All results below come from a machine-learned surrogate that estimates what the named method would give; none is a calculation or measurement. Some random noise has been added.

The ML-predicted HSE06 result for the pair binding energy (energy of the isolated neutral defects minus that of the neutral pair) of the 1NN complex of the Zn interstitial with Ni at an interstitial site in zinc-blende GaSb is 1.1 eV.
The ML-predicted HSE06 data give the binding energy (separated minus paired, all defects neutral) for anatase TiO2 with the Ni_Ti substitutional defect sitting right next to a single Nb interstitial as 5.1 eV.
Density functional theory with ML-predicted HSE06 puts the neutral binding energy (referenced to the two isolated neutral defects, positive if pairing is favoured) for an interstitial vanadium atom and the As_O substitutional defect on neighbouring sites in BeO (P63mc) at about 6.6 eV.
The table lists the ML-predicted HSE06 binding energy (neutral pair relative to its separate neutral parts, positive if bound) for a complex of a vacant C site and the In-on-Si substitution at nearest-neighbour separation in 3C-SiC as 3.4 eV.
We report the ML-predicted HSE06 binding energy (neutral pair relative to its separate neutral parts, positive if bound) for In2O3 (Ia-3) with substitutional Sn on the In site sitting right next to Fe at a site normally held by In as about 0.14 eV.
Density functional theory with ML-predicted HSE06 puts the binding energy (cost of moving the two defects far apart, all species neutral) for the V_O defect and the Zr interstitial in adjacent positions in the Cu2O (Pn-3m) lattice at 0.89 eV.
For reference, the ML-predicted HSE06 pair stabilization energy (energy saved by combining two neutral defects into a neutral complex) for one Co atom in an interstitial position trapped at a vacant Ga site in GaSb is 2.4 eV.
Checked the ML-predicted HSE06 neutral-state binding energy for the first-neighbour pair formed by an interstitial F atom and the Au-on-Cd substitution in CdTe and got 0.52 eV.
The predicted pair binding energy (energy of the isolated neutral defects minus that of the neutral pair) for Mg on the Sn sublattice in the first coordination shell of interstitial Fe in SnO2 (P42/mnm), using ML-predicted HSE06, is 4.66 eV.
With exchange and correlation described by ML-predicted HSE06, the neutral binding energy (referenced to the two isolated neutral defects, positive if pairing is favoured) for Mo on the Si sublattice and Br at a site normally held by C side by side in 3C-SiC is 2.24 eV.
We consider N substituting for As in the first coordination shell of substitutional Pt on the Ga site in zinc-blende GaAs, for which the ML-predicted HSE06 neutral complex binding energy is 0.2 eV.
The value we adopt for the ML-predicted HSE06 pair binding strength (energy by which the neutral pair lies below its separate neutral constituents) of F substituting for P as a nearest neighbour of interstitial Cr in GaP is 2.1 eV.
[ML-predicted HSE06] The defect-pair binding energy (all species neutral, positive for attraction) for vanadium on the W sublattice paired with O occupying one Se site at nearest-neighbour distance in monolayer WSe2 is 0.16 eV.
Entry for one Ca atom in place of a host Al atom as a nearest neighbour of the Co_Al substitutional defect in α-Al2O3 (remark: all defects neutral): ML-predicted HSE06 defect-defect binding energy = 0.63 eV.
[ML-predicted HSE06] The binding energy for an extra B atom between lattice sites with substitutional Sn on the Ge site as its nearest neighbour in quartz-type GeO2 (remark: all defects neutral) is 1.42 eV.
Entry for Sb occupying one Se site next to the Y_Mo substitutional defect in monolayer MoSe2: ML-predicted HSE06 pairing energy (isolated neutral defects minus neutral pair, positive if bound) = 0.4 eV.
